Estimates for ideal, clean interfaces

| formula | functional | remark | work of separation [J m-2] |
|---|---|---|---|
| orthorhombic zirconium monosilicide (010) on a spinel magnesium indium sulfide (100) substrate | estimated r²SCAN+rVV10 | this method failed a lab check: work of separation | 1.05 |
| AgMg(110) coating on Ti-terminated Ti2GaC(0001) | estimated r²SCAN+rVV10 | this method has passed no lab check, and failed one on pairs that react | 3.14 |
| NiAs-type rhodium monotelluride (10-10) on a fcc platinum(100) substrate | estimated r²SCAN+rVV10 | - | 2.39 |
| rock-salt thorium monophosphide (100) on a D8m pentavanadium trisilicide (100) substrate | estimated r²SCAN+rVV10 | - | 2.8 |